Machine-learning estimates, not calculations

4H-SiC (space group P63mc), substitutional Sn on the C site paired with an extra F atom between lattice sites at nearest-neighbour distance / estimated HSE06 (remark: shallow levels aren't counted) / transition level above valence band (0/-1) 1.37 eV
wurtzite GaN, complex of calcium in place of one gallium atom and interstitial chlorine / surrogate HSE06 (remark: shallow levels aren't counted) / transition level above valence band (-1/-2) 2.95 eV
corundum (Al2O3), 1NN complex of W at a site normally held by Al with an interstitial Mn atom / ML-estimated HSE06 (remark: shallow levels aren't counted) / transition level above valence band (+5/+4) 1.66 eV
Hf0.5Zr0.5O2 in hafnia's polar orthorhombic form, with Hf and Zr in alternate (001) planes, nearest-neighbour pair of substitutional Re on the Hf site and As substituting for Zr / ML-HSE06 (remark: shallow levels aren't counted) / -1/-2 level relative to the VBM 4.6 eV
C (space group Fd-3m), S-on-C substitution in the first coordination shell of one Ni atom in an interstitial position / ML-HSE06 (remark: shallow levels aren't counted) / E(+1/0) − E_VBM 2.85 eV
o-HfO2 (space group Pca2_1), interstitial vanadium adjacent to Lu at the Hf position / ML-DFT-HSE06 (remark: shallow levels aren't counted) / (3−/2−) defect level above the top of the valence band 5.57 eV
wurtzite ZnO, O vacancy with interstitial N as its nearest neighbour / ML-estimated HSE06 (remark: shallow levels aren't counted) / (+1/-1) level measured from the valence band maximum 2.36 eV
cubic BN, first-neighbour pair formed by the Mo-on-B substitution and Fe on the B sublattice / ML-HSE06 (remark: shallow levels aren't counted) / +3/+2 level relative to the VBM 0.76 eV
cubic Y2O3, C on O's site next to Mg on Y's site / ML-predicted HSE06 (remark: shallow levels aren't counted) / thermodynamic charge transition level (0/-1) from the valence band 3.71 eV
ZrSiO4 (space group I41/amd), La on the Zr site paired with a Li_i interstitial / ML-HSE06 (remark: shallow levels aren't counted) / +1/0 ionization level above the VBM 0.22 eV
wurtzite AlN, Li in place of one Al atom next to interstitial N / estimated HSE06 (remark: shallow levels aren't counted) / transition level above valence band (0/-1) 1.96 eV
2H-WS2, one Na atom in place of a host W atom paired with one Nb atom in place of a host W atom at nearest-neighbour distance / ML-estimated HSE06 (remark: shallow levels aren't counted) / thermodynamic charge transition level (-2/-3) from the valence band 1.21 eV
zinc-blende InP (space group F-43m), Cu_i-H_i complex / estimated HSE06 (remark: shallow levels aren't counted) / E(+2/0) − E_VBM 0.8 eV
InGaZnO4 (space group P2/m), 1NN complex of La occupying one In site with the Mn interstitial, an ordered alloy / estimated HSE06 (remark: shallow levels aren't counted) / transition level above valence band (+1/0) 2.74 eV
hexagonal La2O3, Fe on La's site next to Nb on La's site / ML-estimated HSE06 (remark: shallow levels aren't counted) / transition level above valence band (+2/+1) 2.48 eV
β-Ga2O3 (space group C2/m), Ca on Ga's site next to interstitial Cu / ML-HSE06 (remark: shallow levels aren't counted) / transition level above valence band (+1/0) 2.28 eV
2H-MoS2 (space group P63/mmc), nearest-neighbour configuration of substitutional Ti on the Mo site and the Li_Mo substitutional defect / surrogate HSE06 (remark: shallow levels aren't counted) / -2/-3 level relative to the VBM 1.18 eV
cubic CdTe, single F atom replacing Te and I substituting for Te on neighbouring sites / estimated HSE06 (remark: shallow levels aren't counted) / ε(+2/0) above the valence band maximum 1.14 eV
bixbyite In2O3, P_O substitutional defect immediately neighbouring substitutional Sn on the In site / surrogate HSE06 (remark: shallow levels aren't counted) / ε(+6/+4) − E_V 1.16 eV
β-Si3N4, Na on Si's site next to Sn on Si's site / surrogate HSE06 (remark: shallow levels aren't counted) / energy of the 0/-1 transition above the valence band top 0.94 eV
Si-I, Ge_Si-Pd_Si pair / surrogate HSE06 (remark: shallow levels aren't counted) / ε(0/-1) − E_V 0.94 eV
zinc-blende GaAs (space group F-43m), Lu_Ga-V_As pair / ML-HSE06 (remark: shallow levels aren't counted) / position of the +1/-1 level above the VBM 0.73 eV
rhombohedral LaAlO3 (space group R-3c), substitutional iron on the aluminum sublattice paired with a missing lanthanum atom / ML-estimated HSE06 (remark: shallow levels aren't counted) / transition level above valence band (-2/-3) 1.46 eV
cubic Sc2O3 (space group Ia-3), F_O-Ta_Sc complex / ML-HSE06 (remark: shallow levels aren't counted) / transition level for -1/-2 relative to the VBM 5.56 eV
α-SnO (space group P4/nmm), S_O substitutional defect paired with Co at an interstitial site at nearest-neighbour distance / surrogate HSE06 (remark: shallow levels aren't counted) / thermodynamic +2/+1 level above the valence band 0.38 eV
cuprite (Cu2O), interstitial Li atom in the first coordination shell of Re occupying one Cu site / ML-estimated HSE06 (remark: shallow levels aren't counted) / location of ε(+1/0) above the valence band edge 1.72 eV
rutile GeO2, Ti replacing a Ge atom next to an extra, interstitial C atom / ML-predicted HSE06 (remark: shallow levels aren't counted) / thermodynamic charge transition level (+2/+1) from the valence band 2.11 eV
CaF2 (space group Fm-3m), Na-on-Ca substitution immediately neighbouring Sc occupying one Ca site / ML-estimated HSE06 (remark: shallow levels aren't counted) / transition level above valence band (-1/-2) 9.06 eV
wurtzite BeO, substitutional Cd on the Be sublattice paired with interstitial C / ML-estimated HSE06 (remark: shallow levels aren't counted) / -1/-2 ionization level above the VBM 6.28 eV
baddeleyite (ZrO2), barium in place of one zirconium atom paired with nitrogen in place of one oxygen atom / ML-estimated HSE06 (remark: shallow levels aren't counted) / +2/0 charge-state transition energy above the VBM 2.04 eV
α-quartz SiO2 (space group P3221), nearest-neighbour configuration of Ca substituting for Si and a single S atom replacing O / surrogate HSE06 (remark: shallow levels aren't counted) / ε(+2/+1) above the valence band maximum 1.81 eV
rock-salt MgO, first-neighbour pair formed by Li occupying one Mg site and Y substituting for Mg / surrogate HSE06 (remark: shallow levels aren't counted) / +1/0 charge-state transition energy above the VBM 0.05 eV